Output of a DFT surrogate (not first-principles results):

## amorphous Si93La7 oxide
an ML model of a learned potential results
density: 2.4 g/cm³

## non-crystalline As0.1Te0.39Se0.51
an ML model of a learned potential results
density: 4.9 g/cm³

## amorphous Ga11Ge4S48Se37
an ML model of a learned potential results
density: 3.2 g/cm³

## non-crystalline Ge0.24Te0.12Se0.64
an ML model of a learned potential results
density: 4.2 g/cm³

## amorphous 47.3Y2O3–47.3SiO2–5.3Ta2O5 (mol%)
an ML model of a learned potential results
density: 4.7 g/cm³

## amorphous Si92Mg8 oxynitride with 12% N
an ML model of a learned potential results
density: 2.4 g/cm³

## amorphous Ga39Se7Si7S47
an ML model of a learned potential results
density: 3.4 g/cm³

## non-crystalline As0.27Se0.58S0.15
an ML model of a learned potential results
density: 3.9 g/cm³

## non-crystalline SiMgOxNy (Si:Mg = 83:17, O:N = 91:9)
an ML model of a learned potential results
density: 2.4 g/cm³

## non-crystalline Si0.7Sc0.3O1.85
an ML model of a learned potential results
density: 2.6 g/cm³

## non-crystalline Ga0.23Si0.24Se0.1S0.43
an ML model of a learned potential results
density: 2.9 g/cm³

## amorphous Al62Si38 oxynitride with 37% N
an ML model of a learned potential results
density: 2.9 g/cm³

## non-crystalline Al0.59Y0.41O1.5
an ML model of a learned potential results
density: 4.0 g/cm³

## non-crystalline Ge0.11Se0.89
an ML model of a learned potential results
density: 4.0 g/cm³

## non-crystalline Mg0.46Al0.24Si0.18Sc0.12O1.36
an ML model of a learned potential results
density: 2.9 g/cm³

## amorphous Al46As42Ti12 oxide
an ML model of a learned potential results
density: 3.4 g/cm³

## non-crystalline Al0.35Si0.26La0.21Ti0.18O1.72
an ML model of a learned potential results
density: 3.8 g/cm³

## amorphous As25Si6Te69
an ML model of a learned potential results
density: 5.3 g/cm³

## non-crystalline Ge0.03Si0.1Te0.47S0.4
an ML model of a learned potential results
density: 4.0 g/cm³

## non-crystalline Si0.69La0.19Al0.12O1.845
an ML model of a learned potential results
density: 3.1 g/cm³

## non-crystalline Al0.14Ge0.12Sb0.24Te0.5
an ML model of a learned potential results
density: 5.4 g/cm³

## non-crystalline As0.14Se0.86
an ML model of a learned potential results
density: 4.1 g/cm³

## amorphous Al59Se41 oxynitride with 24% N
an ML model of a learned potential results
density: 3.6 g/cm³

## non-crystalline Al0.62Si0.32La0.06O1.66
an ML model of a learned potential results
density: 2.9 g/cm³

## non-crystalline Si0.08As0.25Te0.67
an ML model of a learned potential results
density: 5.2 g/cm³

## non-crystalline Ga0.12As0.38Te0.13Se0.37
an ML model of a learned potential results
density: 4.7 g/cm³

## non-crystalline Sc0.59Si0.28Al0.13O1.64
an ML model of a learned potential results
density: 3.3 g/cm³

## non-crystalline Si0.56Al0.34Sr0.1O1.73
an ML model of a learned potential results
density: 2.6 g/cm³

## amorphous As68Ge12S20
an ML model of a learned potential results
density: 4.1 g/cm³

## non-crystalline GaTaOxNy (Ga:Ta = 75:25, O:N = 77:23)
an ML model of a learned potential results
density: 5.4 g/cm³

## non-crystalline Mg0.49Al0.45Si0.06O1.285
an ML model of a learned potential results
density: 2.9 g/cm³

## non-crystalline Al0.94Mg0.06O1.47
an ML model of a learned potential results
density: 2.9 g/cm³